RbReH8? ML-estimated high-frequency relative permittivity is 3.01.
Hg3AlSe4Cl? ML-estimated band gap is 2.06 eV.
HfBa6P6O23? ML-estimated polycrystalline Young's modulus is 78 GPa.
AlC5MoO7? ML-estimated volume per atom V₀ is 16.15 Å³.
SrSiF6? ML-estimated enthalpy of formation is -3.89 eV/at..
Ga2Ca3Sb4? ML-estimated Debye temperature is 224 K.
SrIn8Fe2 (Pbam)? ML-estimated polycrystalline bulk modulus is 69 GPa.
CoTe4Au? ML-estimated Vickers hardness is 2.24 gigapascals.
BiBaOF (P4/nmm)? ML-estimated c-axis length is 18.73 Å.
MnCoAs2O7 (P21/c)? ML-estimated band gap is 3.50 eV.
TaPSe? ML-estimated melting temperature is 1716 K.
Ba3Bi1.95Sb0.05TeO9 (P-3c1)? ML-estimated band gap is 2.59 eV.